Q: What does ML-r²SCAN+rVV10 give for LZC (No. 162)?
A: The net magnetic moment is 0.000 μB/atom.

Task: estimate the ML-r2SCAN meta-GGA result for Fe2Au intermetallic (No. 62).
Answer: magnetisation 1.703 T

Q: What does ML-r²SCAN+rVV10 shifted to the HSE06 gap give for Ca2 Cd1 O2 Te2 Zn1 (No. 156)?
A: The efficiency of an ideal solar cell 0.5 μm thick by direct absorption is 10.4 %.

Q: What does ML-r²SCAN+rVV10 give for sodium gadolinium selenide (NaGdSe2) (No. 166)?
A: The hole mass (in the ab plane) is 0.83 m_e.

Q: What does ML-r2SCAN meta-GGA give for Ag4PdSn2 (Cmmm)?
A: The daylight through a 10 nm film is 29.6 %.

Q: What does ML-r2SCAN meta-GGA give for Mg3ZrPd4 intermetallic (No. 123)?
A: The interband ε2 (5 eV) is 6.14.

Q: What does ML-r2SCAN meta-GGA give for Mg2Pd5Ga intermetallic (No. 139)?
A: The reflectance (dip in reflectance) is 56.5 %.

Task: estimate the ML-r2SCAN meta-GGA result for magnesium tin sulfide (MgSnS2) (No. 166).
Answer: zero point energy 30.0 meV/atom

Q: What does ML-r²SCAN with HSE06 band edges give for Sc replacing Zr (Sc_Zr) in lanthanum zirconate (No. 12) (at the allowed chemical potentials that minimize its formation energy) (remark: further charges may be stable)?
A: The formation energy with Fermi level at valence band top (charge -1) is 3.33 eV.

Q: What does ML-DFT (PBEsol) give for rubidium copper oxide (Rb3Cu5O5) (No. 20)?
A: The density is 4.58 g/cm³.

Q: What does ML-DFT (PBEsol) give for Ga8CoPd6Au2Pb8 (P-42m)?
A: The size of the spin polarisation at Fermi level is 1.8 %.

Task: estimate the ML-r²SCAN+rVV10 result for Ni3Se2(10-11) grown on Ni3N(11-21).
Answer: contact potential -0.06 eV

Q: What does ML-r²SCAN and HSE06 give for N2 Nb1 O10 Rb1 Te1 (No. 2)?
A: The highest polar longitudinal frequency is 1484 cm-1.

Task: estimate the ML-r2SCAN meta-GGA result for Ge2 Mn1 O18 Pu6 (No. 2).
Answer: predicted band gap with spin-orbit coupling 0.31 eV

Task: estimate the ML-r2SCAN meta-GGA result for Ge1 P4 Sn1 Zn2 (No. 82).
Answer: largest shear thickness coupling k2 0.0 %

Q: What does ML-r2SCAN meta-GGA give for ScAl2 intermetallic (No. 108)?
A: The permittivity at 633 nm (ε1) is -0.4.